Approximate values from a learned model for real and hypothetical materials (not calculations):

Q: What does ML-r2SCAN+rVV10 with HSE06 band edges give for a KNiF3(110)/GaAs(110) junction?
A: The band offset VBM(film) − VBM(substrate) is -4.22 eV.

Q: What does ML-r2SCAN+rVV10 with HSE06 band edges give for Pna21 ZnCl2(010) on I41/amd ZrSiO4(110)?
A: The band offset VBM(film) − VBM(substrate) is 0.98 eV.

Task: estimate the ML-r2SCAN+rVV10 with HSE06 band edges result for an InSb(100)/hexagonal BN(0001) junction.
Answer: band offset VBM(film) − VBM(substrate) 2.67 eV

Q: What does ML-r2SCAN+rVV10 with HSE06 band edges give for P4/nmm LiOH(001) on Pbca HfO2(010)?
A: The band offset VBM(film) − VBM(substrate) is -0.97 eV.

Task: estimate the ML-r2SCAN+rVV10 with HSE06 band edges result for a Ba2ZnBi2(010)/Si(111) junction, lattice match 4.
Answer: band offset VBM(film) − VBM(substrate) 0.54 eV

Task: estimate the ML-r2SCAN+rVV10 with HSE06 band edges result for P2/c MgWO4(010) on Fd-3m Si(110), fit 4.
Answer: band offset VBM(film) − VBM(substrate) -3.73 eV

Q: What does ML-r2SCAN+rVV10 with HSE06 band edges give for a B6O(01-12)/BiO2(100) junction?
A: The band offset VBM(film) − VBM(substrate) is 0.70 eV.

Task: estimate the ML-r2SCAN+rVV10 with HSE06 band edges result for an InF3(01-12)/Cu2CdSnTe4(101) junction.
Answer: band offset VBM(film) − VBM(substrate) -5.36 eV

Q: What does ML-r2SCAN+rVV10 with HSE06 band edges give for a GaP(110)/CaTiO3(010) junction?
A: The band offset VBM(film) − VBM(substrate) is 2.73 eV.

Q: What does ML-r2SCAN+rVV10 with HSE06 band edges give for a CaF2(111)/In2S3(001) junction?
A: The band offset VBM(film) − VBM(substrate) is -3.81 eV.

Q: What does ML-r2SCAN+rVV10 with HSE06 band edges give for P-4m2 InGaP2(112) [zincblende (110)] on R-3m YOF(0001)?
A: The band offset VBM(film) − VBM(substrate) is 2.92 eV.

Task: estimate the ML-r2SCAN+rVV10 with HSE06 band edges result for a CrBr3(0001)/CuBS2(110) junction.
Answer: band offset VBM(film) − VBM(substrate) -1.23 eV